# A fitted model's guesses (not first-principles results)

ML-r2SCAN run on Ta2Sb4O15 (I-42m) finished: hole mass = 4.0 m_e
an ML model of a dielectric-dependent hybrid+SOC run on SrₓPb₁₋ₓTiO₃ (x = 0.5)/CaₓPb₁₋ₓSnO₃ (x = 0.5) interface on a (001) SrSn₀.₇₅Ti₀.₂₅O₃ substrate (remark: this method failed a lab check) finished: hole barrier from the first layer into the second = 0.30 eV
ML-r2SCAN+rVV10 with HSE06 band edges run on cubic Fe (110) contact to cubic InP (110) (remark: this method failed a lab check) finished: electron barrier = 0.12 eV
ML-r2SCAN+rVV10 run on amorphous Ta50Hf50 oxynitride with 39% N (remark: a learned potential made the glass) finished: formation energy = -2.59 eV/atom
ML-r2SCAN+rVV10 on a learned potential's paths run on Ca₃SnO (No. 221), oxygen diffusing interstitially, path: the easiest finished: migration barrier = 0.62 eV
ML-r2SCAN run on RbScTe3P2O13 (Cm) finished: bulk modulus = 48.3 GPa
ML-HSE06 run on BSb (P63mc), interstitial Sb (remark: further charges may be stable) finished: transition level above valence band (+1/0) = 0.33 eV
ML-HSE06 run on FeAl₂Ru₃O₁₂ (No. 35) finished: estimated band gap = 1.13 eV
ML-r2SCAN run on film of V₃Ti on Al₂O₃, with 7 O/nm² at the interface (remark: a learned potential made the glass) finished: unrelaxed work of separation = 2.11 J/m²
ML-r2SCAN run on Ta₂NbIn(111) slab (No. 123) finished: work function = 4.45 eV
ML-r2SCAN run on NaZr₂N₃ (No. 12), neutral vacant nitrogen site, N-rich finished: formation energy = 3.44 eV
ML-r2SCAN run on film of crystalline Pd₃Ir on HfO₂ (remark: a learned potential made the glass; this method failed a lab check) finished: effective work function = 5.08 eV
ML-r2SCAN with HSE06 band edges run on ZnBe₂Se₃ (No. 9), zinc-site gadolinium, in the growth that favours it most (remark: further charges may be stable) finished: formation energy with Fermi level in mid gap = 2.28 eV
ML-r2SCAN+rVV10 with HSE06 band edges run on orthorhombic BaPd (010) contact to rhombohedral LaAlO₃ (10-14) (remark: this method failed a lab check) finished: electron barrier = 0.62 eV
ML-HSE06 run on Li2YScC2 (F-43m) finished: estimated band gap = 1.52 eV
ML-r2SCAN+rVV10 run on Ag₃BTe₃ (No. 140), at 300 K finished: isotopically pure lattice thermal conductivity = 0.44 W/(m K)
ML-r2SCAN+rVV10 run on BL PbAs₂Se₄ (remark: this method failed a lab check) finished: work of separation = 0.323 J/m²
ML-r2SCAN run on CaHfGe2S6 (R3), (10-10) surface finished: ionization potential = 5.94 eV
ML-r2SCAN+rVV10 run on TlNa₃Ca₄Br₁₂ (No. 204) finished: electron effective mass = 1.28 m_e
ML-r2SCAN run on YTiGe2 (Pmn21) finished: bulk modulus = 103 GPa
ML-r2SCAN+rVV10 run on NaSn4Te5 (I4/m), (001) surface finished: work function = 4.64 eV
ML-r2SCAN run on CrNi7As2Te2 (I4/mmm), (110) surface finished: surface energy = 0.86 J/m2
ML-r2SCAN+rVV10 run on Cd (0001) on top of V-terminated A15-structured V₃Si (001) (remark: this method failed a lab check) finished: work of separation = 2.27 J/m²
ML-r2SCAN run on ω-hafnium, dilute Ta dopant finished: heat of solution from its element = 0.69 eV